A fitted model's guesses for materials that may not exist:

Calculations on Sc4C3(100) with a cubic ZnS(110) overlayer with ML-r2SCAN+rVV10 with HSE06 band edges yield a conduction offset (film less substrate) of 0.3 eV.